KPrCdTe3 (Cmcm)
functional: ML-r²SCAN+rVV10 shifted to the HSE06 gap
limiting efficiency of a 0.5-micrometre-thick solar cell based on the direct absorption spectrum: 15 %

ScTlCuBiSe4 (Cc), T/K = 300
functional: ML-r²SCAN+rVV10
κL,c: 0.5 W m⁻¹ K⁻¹

NaAs5 (Pnma)
functional: ML-r2SCAN meta-GGA
Eg (r2SCAN, no SOC): 1.0 eV

OAs2Te (P2/m)
functional: ML-r2SCAN meta-GGA
reflectance at 650 nm: 41 %

HfTaTlO5 (P3)
functional: ML-r²SCANh
volume per atom: 15 Å^3/atom

Mg4Se3S (Pmn21), point defect N(Se)
functional: ML-r²SCAN+rVV10 with HSE06 band edges
remark: further charges may be stable
(−/0) defect level below the bottom of the conduction band: 3.0 eV

NbSc2SbO8 (Cmmm)
functional: ML-r2SCAN meta-GGA
me* (DOS): 1.1 mₑ

RhIrSn (Cmcm)
functional: ML-r2SCAN meta-GGA
net magnetization: 0.02 T

MnNiBi4F16 (C2/m)
functional: ML-r²SCAN+U
net magnetization: 0.15 T

In0.125Ga0.875Sb/In0.375Al0.625As0.5Sb0.5 on GaSb(001)
functional: ML-HSE06 with spin–orbit coupling
predicted bandgap of In0.125Ga0.875Sb: 0.45 eV

Al2Si5O13 (F-43m)
functional: ML-r²SCAN shifted to the HSE06 gap
limiting efficiency of a 0.5-micrometre-thick solar cell based on the direct absorption spectrum: 0 %

Mo3B2(201) (P4/mbm)/Sr2Ta2O7(010) (Cmcm)
functional: ML-r²SCAN+rVV10 with HSE06 band edges
remark: this method failed a lab check
ΦBp: 4.2 eV

NdSe2 (neodymium diselenide) (P21/c)
functional: ML-r2SCAN meta-GGA
vib. free energy (50 K): 22 meV per atom

Ag2ZnIn (I-4m2)
functional: ML-r2SCAN meta-GGA
volume per atom: 18 Å^3/atom

Sr2BeReO6 (I4/m)
functional: ML-r2SCAN meta-GGA
optical absorption per unit volume of a small spherical particle in water between 700 and 1350 nm: 2.4 μm²/μm³

RbSr2Ta3O10 (P21/c)
functional: ML-r2SCAN meta-GGA
c-axis hole effective mass: 13 mₑ